Estimates, from a fitted model

For each compound: ML-estimated band gap [electronvolts]; ML-estimated volume per atom [Å³ per atom]; ML-estimated bulk modulus [GPa]; ML-estimated melting temperature T_m [K]; ML-estimated dielectric constant
Ag1 Ba1 Sb1 Se3 is 1.57 28.3 32 1000 21
La₀.₀₃Nd₀.₉₇ClO is 4.67 18.42 90 1800 13
Al3 Bi1 K4 O7 Se1 is 3.11 17.81 54 1300 10
Er4Ge(SeO)4 is 1.63 18.18 90 1800 16
K₃SmAs₂S₇.₂Ta₀.₈ is 2.12 26.5 24 1100 13
Mo0.98W0.02S2 is 1.87 17.66 54 1600 12
Cs2 Mo2 O14 Te1 V2 is 2.63 16.17 42 1000 17
FeCl₀.₅Br₁.₅ is 3.71 24.8 22 840 5.9
LiLa2NbO6 is 4.02 12.82 100 2000 29
O4 S4 Tb4 Ti1 is 0.97 17.37 100 1900 27
Ba₀.₅Sr₁.₅Ca₂B₄O₁₀ is 6.08 12.42 80 1600 9
S4 Sm2 Sr1 is 2.77 24.5 65 1900 16
Mg₃P₁.₉₄Ta₀.₀₆O₈ (P2₁/c, #14) is 7.23 11.96 90 1700 5.7
As2 Os2 Tb1 Te2 Zn1 is 0.35 21.3 90 1600 21
Al2 Na2 S6 Sn1 is 2.87 24.2 23 980 8
KTb₀.₀₁Gd₀.₉₉S₂ is 3.77 26.3 45 1800 11